ML estimates for possibly hypothetical materials (not simulated directly):

Calculations on P-3m1 ZrSe2(0001) on I-42d ZnSnSb2(100) with ML-r2SCAN+rVV10 with HSE06 band edges yield a ΔE_v (ZrSe₂ relative to ZnSnSb₂) of -0.66 eV.

Calculations on tetragonal ZnGa₂Se₄ (100) on a rhombohedral KPrO₂ (101̄4) substrate with ML-r2SCAN+rVV10 with HSE06 band edges (remark: 4f levels left out) yield a ΔE_v (ZnGa₂Se₄ relative to KPrO₂) of -1.27 eV.

With ML-r2SCAN+rVV10 with HSE06 band edges, we obtain for monoclinic LaTaO₄ (001) on an orthorhombic Ba₂ZnBi₂ (010) substrate a ΔE_v (LaTaO₄ relative to Ba₂ZnBi₂) of -4.45 eV.

With ML-r2SCAN+rVV10 with HSE06 band edges, we obtain for Pa-3 MgSe2(100) on Fm-3m SrO(100) a ΔE_v (MgSe₂ relative to SrO) of -0.27 eV.

With ML-r2SCAN+rVV10 with HSE06 band edges, we obtain for monoclinic BiSe₂ (100) on a hexagonal AlN (101̄0) substrate a ΔE_v (BiSe₂ relative to AlN) of 1.79 eV.

Calculations on cubic SrF₂ (111) on an orthorhombic AlGaN₂ (100) [wurtzite (11-20)] substrate with ML-r2SCAN+rVV10 with HSE06 band edges yield a ΔE_v (SrF₂ relative to AlGaN₂) of -4.33 eV.

Calculations on orthorhombic SrBi₂Ta₂O₉ (100) on a tetragonal CuBSe₂ (110) substrate with ML-r2SCAN+rVV10 with HSE06 band edges yield a ΔE_v (SrBi₂Ta₂O₉ relative to CuBSe₂) of -2.87 eV.

With ML-r2SCAN+rVV10 with HSE06 band edges, we obtain for Fd-3m Si(110) on I4/mcm AgAuF4(100) a ΔE_v (Si relative to AgAuF₄) of 1.09 eV.

With ML-r2SCAN+rVV10 with HSE06 band edges, we obtain for orthorhombic K₂Se₃ (010) on a cubic PbF₂ (111) substrate a ΔE_v (K₂Se₃ relative to PbF₂) of 2.53 eV.

With ML-r2SCAN+rVV10 with HSE06 band edges, we obtain for P-1 In4Sn3O12(001) on P4mm BaTiO3(110), fit 3 a ΔE_v (In₄Sn₃O₁₂ relative to BaTiO₃) of -0.78 eV.

With ML-r2SCAN+rVV10 with HSE06 band edges, we obtain for cubic SrSe (100) on a tetragonal PrOI (001) substrate (remark: 4f levels left out) a ΔE_v (SrSe relative to PrOI) of 2.05 eV.

With ML-r2SCAN+rVV10 with HSE06 band edges, we obtain for rhombohedral KSmS₂ (101̄4) on a cubic BaSnO₃ (100) substrate (remark: 4f levels left out) a ΔE_v (KSmS₂ relative to BaSnO₃) of 1.75 eV.

With ML-r2SCAN+rVV10 with HSE06 band edges, we obtain for cubic FeSi (100) on a hexagonal Si₃N₄ (101̄0) substrate a ΔE_v (FeSi relative to Si₃N₄) of 1.36 eV.

With ML-r2SCAN+rVV10 with HSE06 band edges, we obtain for orthorhombic LaAsTe (100) on a cubic Ge (111) substrate a ΔE_v (LaAsTe relative to Ge) of -0.20 eV.

Calculations on P4mm PbTiO3(210) on R-3m TlSbTe2(0001) with ML-r2SCAN+rVV10 with HSE06 band edges yield a ΔE_v (PbTiO₃ relative to TlSbTe₂) of -1.84 eV.

With ML-r2SCAN+rVV10 with HSE06 band edges, we obtain for orthorhombic Sb₂S₃ (100) on an orthorhombic BaGeO₃ (001) substrate a ΔE_v (Sb₂S₃ relative to BaGeO₃) of 2.10 eV.

Calculations on cubic BeS (100) on a monoclinic Nb₂O₅ (100) substrate with ML-r2SCAN+rVV10 with HSE06 band edges yield a ΔE_v (BeS relative to Nb₂O₅) of 2.37 eV.

Calculations on cubic KH (110) on a trigonal CaCd₂P₂ (0001) substrate with ML-r2SCAN+rVV10 with HSE06 band edges yield a ΔE_v (KH relative to CaCd₂P₂) of -2.41 eV.

Calculations on cubic NaI (100) on an orthorhombic SrCaSi (100) substrate, fit 2 with ML-r2SCAN+rVV10 with HSE06 band edges yield a ΔE_v (NaI relative to SrCaSi) of -3.34 eV.

Calculations on rhombohedral MgAl₂Se₄ (0001) on a cubic KH (100) substrate, fit 3 with ML-r2SCAN+rVV10 with HSE06 band edges yield a ΔE_v (MgAl₂Se₄ relative to KH) of -0.71 eV.

With ML-r2SCAN+rVV10 with HSE06 band edges, we obtain for tetragonal Cs₂HgO₂ (110) on a hexagonal BN (0001) substrate a ΔE_v (Cs₂HgO₂ relative to BN) of 1.87 eV.

With ML-r2SCAN+rVV10 with HSE06 band edges, we obtain for orthorhombic Cd₂GeAs₄ (100) on a rhombohedral MgAl₂Se₄ (0001) substrate a ΔE_v (Cd₂GeAs₄ relative to MgAl₂Se₄) of 0.56 eV.

With ML-r2SCAN+rVV10 with HSE06 band edges, we obtain for rhombohedral Bi₂Te₃ (0001) on a cubic CsBr (110) substrate a ΔE_v (Bi₂Te₃ relative to CsBr) of 1.08 eV.

With ML-r2SCAN+rVV10 with HSE06 band edges, we obtain for orthorhombic BaCu₂Se₂ (001) on an orthorhombic Cs₂S₃ (010) substrate, fit 2 a ΔE_v (BaCu₂Se₂ relative to Cs₂S₃) of 0.71 eV.

Calculations on cubic KCl (110) on a cubic Rb₂PbCl₆ (110) substrate with ML-r2SCAN+rVV10 with HSE06 band edges yield a ΔE_v (KCl relative to Rb₂PbCl₆) of 0.56 eV.

Calculations on P42/nmc ZrO2(100) on Pm-3m BaSnO3(100) with ML-r2SCAN+rVV10 with HSE06 band edges yield a ΔE_v (ZrO₂ relative to BaSnO₃) of -0.27 eV.

With ML-r2SCAN+rVV10 with HSE06 band edges, we obtain for trigonal BaMg₂P₂ (0001) on a cubic BP (110) substrate a ΔE_v (BaMg₂P₂ relative to BP) of 0.30 eV.

Calculations on tetragonal Zr₃GeO₈ (001) on a cubic Lu₂Sn₂O₇ (110) substrate with ML-r2SCAN+rVV10 with HSE06 band edges yield a ΔE_v (Zr₃GeO₈ relative to Lu₂Sn₂O₇) of -0.27 eV.

Calculations on monoclinic XeF₃ (010) on a cubic KHgF₃ (100) substrate, fit 2 with ML-r2SCAN+rVV10 with HSE06 band edges yield a ΔE_v (XeF₃ relative to KHgF₃) of -2.31 eV.

With ML-r2SCAN+rVV10 with HSE06 band edges, we obtain for Fm-3m KF(100) on I-42m Cu2ZnSiTe4(001) a ΔE_v (KF relative to Cu₂ZnSiTe₄) of -4.69 eV.

With ML-r2SCAN+rVV10 with HSE06 band edges, we obtain for cubic SnF₃ (100) on a tetragonal K₂MgH₄ (001) substrate a ΔE_v (SnF₃ relative to K₂MgH₄) of -1.23 eV.

With ML-r2SCAN+rVV10 with HSE06 band edges, we obtain for P21/m TiS3(001) on P2/c GdTaO4(001) (remark: 4f levels left out) a ΔE_v (TiS₃ relative to GdTaO₄) of 2.38 eV.